Estimates, from a fitted model

Columns: ML-estimated enthalpy of formation from the elements [eV atom⁻¹]; ML-estimated Debye temperature [K]
GeCl$_2$: -0.91 180
Cu2SnO4: -1.25 420
ClLiO$_3$: -0.78 350
Co4Ge7Pt2: -0.29 340
WO$_{0.882}$H$_{0.098}$ (space group Fm$\bar{3}$m): -1.06 340
SbF$_5$: -2.26 230
K$_3$Ce$_2$H$_6$N$_5$: -0.75 320
Mn$_8$O: -0.37 450
K2RuF6: -2.57 270
SmDyO$_3$: -3.84 400
Mg2Ga11 (space group Pm-3): -0.07 280
TiN$_2$ (space group P6/mmm): -1.04 890
SrH$_8$Br$_2$O$_4$: -1.35 270
CdBr: -0.80 140
EuI3 (space group P63/m): -1.51 120
Sc$_{0.5}$Ga$_{0.5}$N: -1.32 600
Ba$_4$P$_3$AuO$_{13}$: -2.86 300
AuOI: -0.11 140
SrMg(SiO$_3$)$_2$: -3.33 590
Mn$_{0.43}$Co$_{0.43}$Te (space group P6$_3$/mmc): -0.35 220
P$_2$S$_5$: -0.24 210
SbPb (space group Fm-3m): -0.10 150
Ba$_2$Cu$_3$S$_4$: -1.21 270
Zn$_{13}$Ni$_3$: -0.18 350